Compound; Space group; System; Method; Remark; Result
(130)-oriented monoclinic HfAu4Zn surface; C2/m; -; ML-DFT-r2SCAN; -; surface energy 1.21 J/m2
a-ScTaO4–SiGe3 interface; -; -; ML-r2SCAN with hybrid band edges; "a learned potential made the glass; this method failed a lab check"; electron barrier 1.76 eV
hexagonal cadmium(II) telluride; P63mc; nitrogen-on-tellurium substitution (NTe); ML-r2SCAN+rVV10 with HSE06 band edges; further charges may be stable; transition level above valence band (0/-1) 0.07 eV
CaFe2O4-type strontium yttrate; -; strontium on the yttrium site (SrY); ML-r2SCAN with HSE06 band edges; further charges may be stable; transition level above valence band (0/-1) 1.03 eV
β-Al1.5In0.25Ga0.25O3/β-AlGa0.75In0.25O3 interface grown on β-In0.25Ga1.75O3(−201); -; -; an ML model of a dielectric-dependent hybrid+SOC; this method failed a lab check; hole barrier from the first layer into the second -0.12 eV
Zr5Pb3 on Si(111), with segregated Zn; -; -; ML-r2SCAN with HSE06 band edges; this method failed a lab check; electron barrier 0.36 eV
HfF4; C2/c; -; ML-DFT-r2SCAN; without LO-TO splitting; highest zone-center phonon frequency 650 cm-1
triclinic V2Ni3Pb14O34; P-1; -; ML-r2SCAN+U, with HSE06's ε∞; -; static dielectric constant 20.1
monoclinic Lu2CaBi4HfS12; Pm; -; ML-DFT-HSE06; -; predicted band gap 2.07 eV
Zn0.5Mg0.5S0.625Se0.375/In0.3125Al0.6875As0.5P0.5 interface grown on GaAs(001); -; -; ML-HSE06+SOC; this method failed a lab check; hole barrier from the first layer into the second -1.24 eV
Se0.58Zn0.24Y0.18 glass; -; -; ML-r2SCAN+rVV10; a learned potential made the glass; density 5.02 g/cm³
Ca0.5Sr0.5TiO3/KSb0.5Ta0.5O3 interface grown on LaSc0.25In0.75O3(001); -; -; an ML model of a dielectric-dependent hybrid+SOC; this method failed a lab check; hole barrier from the first layer into the second 0.65 eV
monoclinic ZrMo6O20; C2; -; ML-r2SCAN, quasi-harmonic to first order; -; mean linear thermal expansion at 300 K by r2SCAN 9.8 10⁻⁶/K
tetragonal Bi2CaO4; P42/mbc; -; ML-DFT-HSE06; -; predicted band gap 3.71 eV
ErPd3Si; Pm-3m; -; ML-DFT-r2SCAN; -; plasma frequency 4.18 eV
(11-23)-oriented rhombohedral TbBiSe3 surface; R3m; -; ML-r2SCAN+D4; -; surface energy 0.51 J/m2